Ca(GaF4)2 (C2/m) / ML-r²SCAN / highest polar longitudinal optical phonon frequency: 693 1/cm
ordered Sr0.5Ca0.5P (#189) / ML-r²SCAN+rVV10 and r²SCAN / highest polar longitudinal optical phonon frequency: 362 1/cm
NiO6TaTi (#102) / ML-r²SCAN+U and HSE06 / highest polar longitudinal optical phonon frequency: 830 1/cm
Br2CoO6Se2Sr2 (#14) / ML-r²SCAN+U and HSE06 / highest polar longitudinal optical phonon frequency: 848 1/cm
Cd2KO28P7Sr4Ti2 (#167) / ML-r²SCAN / highest polar longitudinal optical phonon frequency: 1205 1/cm
F6MgNaRh (#163) / ML-r²SCAN / highest polar longitudinal optical phonon frequency: 601 1/cm
AgCrHfS4 (#8) / ML-r²SCAN and PBEsol+U / highest polar longitudinal optical phonon frequency: 361 1/cm
BaNiAs2O7 (I4mm) / ML-r²SCAN+U and HSE06 / highest polar longitudinal optical phonon frequency: 936 1/cm
As2CuMg4O10 (#2) / ML-r²SCAN+U and HSE06 / highest polar longitudinal optical phonon frequency: 968 1/cm
LuMoO4Cl (C2/m) / ML-r²SCAN / highest polar longitudinal optical phonon frequency: 988 1/cm
As4In3LaS12 (#12) / ML-r²SCAN+rVV10 and r²SCAN / highest polar longitudinal optical phonon frequency: 393 1/cm
SnF2 (tin difluoride) (#12) / ML-r²SCAN+rVV10 and r²SCAN / highest polar longitudinal optical phonon frequency: 494 1/cm
Cs2I6O18Pd (#148) / ML-r²SCAN / highest polar longitudinal optical phonon frequency: 812 1/cm
La2LiNbO6 (#14) / ML-r²SCAN / highest polar longitudinal optical phonon frequency: 708 1/cm
CdP2Sr (#189) / ML-r²SCAN+rVV10 and r²SCAN / highest polar longitudinal optical phonon frequency: 364 1/cm
Co3Mn3O16V2 (#225) / ML-r²SCAN+U and HSE06 / highest polar longitudinal optical phonon frequency: 836 1/cm